Estimated by a model fitted to DFT

α-GaN, vacancy–O defect pair (V(Ga)–O(i)) | estimated hybrid DFT (HSE06) | pairing energy (neutral pair from neutral constituents, positive = bound): 2.42 eV